# Surrogate-model predictions (not simulated directly)

- AlBi2ClSe4 (C2/m): ML-r²SCAN+rVV10 shifted to the HSE06 gap direct absorption at 589 nm 0.1 per μm
- CuLi3O8Si2Sr2 (P21212): ML-r²SCAN widest phonon gap 177 cm-1
- La4Ir2Si (R-3m): ML-r²SCAN interband ε2 (3 eV) 15.1
- AuGa2In (P-3m1): ML-r²SCAN predicted band gap with spin-orbit coupling 0.00 eV
- AgCuAsS4 (I-4): ML-r²SCAN vibrational free energy (1000 K) -396 meV/atom
- Rh(111)/N-terminated Ta2N(−12−11) interface: ML-r²SCAN+rVV10 spacing 1.44 Å
- CaGa6Zn2 (P4/mmm): ML-r²SCAN lowest plasma frequency 5.03 eV
- InPd3Sc2 (P-3m1): ML-r²SCAN hydrostatic bulk modulus 127 GPa
- BaO8Se2Sr (R-3): ML-r²SCAN+U and HSE06 reflectance below the gap 0.0607
- CaAgP(10-10) on a HfS3(001) substrate: ML-r²SCAN+rVV10 interface dipole -1.51 eV
- AlMgNbOs (F-43m): ML-r²SCAN + SOC conduction spin splitting 0.0 meV
- Be2SSe (P63/mmc): ML-r²SCAN+rVV10 elastic constant (C11) 164 GPa